Estimated by a model fitted to DFT

According to surrogate r2SCAN, C-site Sn with an adjacent C vacancy in the -2 charge state in 4H-SiC has a rate-limiting migration barrier of 4.58 eV.